(116) CoMnLaP2 surface (space group I-4m2, tetragonal)
functional: ML-r²SCAN
adsorption energy E_ads of N at the r2SCAN level: -0.46 eV

CaErAg4 (space group Imm2), (011) surface
functional: an ML model of the study of adsorption in HSE06+D4 (starting from r²SCAN's structures)
E_ads of CO (HSE06+D4): -1.24 eV

(10-12) RaRbAs surface (space group P63/mmc, hexagonal)
functional: an ML model of the study of adsorption in HSE06+D4 (starting from r²SCAN's structures)
E_ads of CO (HSE06+D4): -0.70 eV

(101) IrNbSi surface (space group Pnma, orthorhombic)
functional: ML-RPBE
energy of chlorine adsorption with the revised Perdew–Burke–Ernzerhof (RPBE) functional: -1.87 eV

(110) FeY2C4 surface (space group Ibam, orthorhombic)
functional: an ML model of the study of adsorption in HSE06+D4 (starting from r²SCAN+rVV10's structures)
HSE06-D4 E_ad of O: -1.35 eV

(001) SnRu2P2 surface (space group I4/mmm, tetragonal)
functional: ML-RPBE
RPBE-calculated adsorption energy E_ads for CH3: 0.76 eV

(111) CaO surface (space group Fm-3m, cubic)
functional: an ML model of the study of adsorption in HSE06 (starting from r²SCAN's structures)
fluorine adsorption energy calculated with the HSE06 hybrid functional: -0.95 eV

(011) In3Pa2Zr6N5 surface (space group Pmmn, orthorhombic)
functional: ML-RPBE
RPBE-calculated adsorption energy E_ads for OH: -1.81 eV